Estimated by a model fitted to DFT

F-43m CuI(100) on Pmmm KAuO2(010) was studied in estimated r2SCAN+rVV10, where its work of separation W_sep equals 0.27 J m-2.
Within estimated r2SCAN+rVV10, Pm-3m Cu3Au(100) on P63/mmc NiSb(10-11) is found to have a work of separation W_sep of 2.83 J m-2.
Cmcm ScSi(010) on P63/mmc Nb2AlC(0001) was studied in estimated r2SCAN+rVV10, where its work of separation W_sep equals 3.14 J m-2.
Nb(110) (Im-3m) on a WSi2(101) (I4/mmm) substrate was studied in estimated r2SCAN+rVV10, where its work of separation W_sep equals 4.33 J m-2.
Ta(110) on top of Zr-terminated CaZrO3(010) (orthorhombic perovskite type) was studied in estimated r2SCAN+rVV10 (remark: this method failed a lab check: a work of adhesion's change between two substrates), where its work of separation W_sep equals 2.26 J m-2.
Within estimated r2SCAN+rVV10, NbB(001) (Cmcm) on a TaAs2(10-1) (C2/m) substrate is found to have a work of separation W_sep of 2.68 J m-2.
Pm-3m HfIr3(110) on P6/mmm YSi2(10-11) was studied in estimated r2SCAN+rVV10, where its work of separation W_sep equals 4.36 J m-2.
Pt3Ge(211) (I4/mcm) on a Zr(10-10) (P63/mmc) substrate was studied in estimated r2SCAN+rVV10, where its work of separation W_sep equals 4.95 J m-2.